Estimates for ideal, clean interfaces

Task: estimate the ML-estimated r2SCAN+rVV10 result for Ce (111)/ZnF2 (110) (remark: this method failed a lab check: a work of adhesion's change between two substrates).
Answer: ideal work of separation 1.64 J m⁻²

Task: estimate the ML-estimated r2SCAN+rVV10 result for the cubic YbPd (110)/orthorhombic Nb2C (100) interface.
Answer: ideal work of separation 2.73 J m⁻²

Task: estimate the ML-estimated r2SCAN+rVV10 result for P63/mmc Cd(10-10) on Fd-3m ZrMo2(110).
Answer: ideal work of separation 2.82 J m⁻²

Q: What does ML-estimated r2SCAN+rVV10 give for the hexagonal Ti2GaC (0001)/cubic NaCl (100) interface (remark: this method failed a lab check: work of separation)?
A: The ideal work of separation is 0.65 J m⁻².

Q: What does ML-estimated r2SCAN+rVV10 give for the cubic ScPt (111)/hexagonal Ho (0001) interface?
A: The ideal work of separation is 3.31 J m⁻².

Q: What does ML-estimated r2SCAN+rVV10 give for F-43m TaRuSb(110) on Pm-3m Ca3BiN(110)?
A: The ideal work of separation is 1.15 J m⁻².

Q: What does ML-estimated r2SCAN+rVV10 give for Fm-3m Cu(100) on I4/mcm Ni2B(101)?
A: The ideal work of separation is 3.92 J m⁻².

Q: What does ML-estimated r2SCAN+rVV10 give for the orthorhombic Cr3C2 (101)/cubic VTc (100) interface?
A: The ideal work of separation is 5.33 J m⁻².

Task: estimate the ML-estimated r2SCAN+rVV10 result for the orthorhombic SrNbO3 (010)/monoclinic CuAl (001) interface.
Answer: ideal work of separation 2.25 J m⁻²

Task: estimate the ML-estimated r2SCAN+rVV10 result for the hexagonal SrCuAs (10-10)/rhombohedral Ca2PI (10-14) interface.
Answer: ideal work of separation 1 J m⁻²

Q: What does ML-estimated r2SCAN+rVV10 give for R-3m Bi3Se4(0001) on Fm-3m NbC(100)?
A: The ideal work of separation is 0.86 J m⁻².

Q: What does ML-estimated r2SCAN+rVV10 give for P63/mmc TiSe(10-10) on P-4m2 AlGaAs2(100) [zincblende (110)] (remark: this method failed a lab check: work of separation)?
A: The ideal work of separation is 0.54 J m⁻².